Surrogate-model predictions

- monoclinic HfO2 (No. 14), Re at the Hf position neighboring S at the O position: ML-predicted DFT-HSE06 (remark: shallow levels aren't counted) charge-state transition level (0/+) referenced to the VBM 3.55 eV
- 4H-SiC (P63mc), vacancy of Si next to interstitial Cl: estimated DFT-HSE06 (remark: shallow levels aren't counted) charge-state transition level (-/0) referenced to the VBM 1.87 eV
- cubic diamond (C), vanadium on a lattice site neighboring a native C interstitial: ML-predicted DFT-HSE06 (remark: shallow levels aren't counted) charge-state transition level (2-/-) referenced to the VBM 4.99 eV
- wurtzite GaN (No. 186), K at the Ga position neighboring a Ga vacancy defect: ML-DFT-HSE06 (remark: shallow levels aren't counted) charge-state transition level (4-/3-) referenced to the VBM 2.78 eV